Properties predicted by machine learning for materials that may not exist:

[an ML model of a dielectric-dependent hybrid + SOC] junction between β-Al1.25Ga0.75O3 and β-Al0.25In0.25Ga1.5O3, (−201) orientation, at the in-plane lattice constant of β-In0.25Ga1.75O3 (remark: this method failed a lab check): hole barrier from β-Al1.25Ga0.75O3 into β-Al0.25In0.25Ga1.5O3 = -0.30 eV
[ML-r²SCAN] MgIn6As4Se4 (space group F-43m, No. 216), (110) surface: IP = 5.42 eV